CoTi3Sc8 in I41/amd | ML-r²SCAN, quasi-harmonic to first order | average linear CTE at 300 K (r2SCAN) 10.0 ppm/K